Surrogate-model predictions for possibly hypothetical materials:

Task: estimate the ML-r²SCAN result for tetragonal GaMn (P4/mmm, No. 123).
Answer: ħω_p 3.93 eV

Q: What does ML-r²SCAN+rVV10 with HSE06 band edges give for Fm-3m ZrN(100) on P63/mmc BaAgSb(10-10) (remark: this method failed a lab check)?
A: The electron barrier height is 0.21 eV.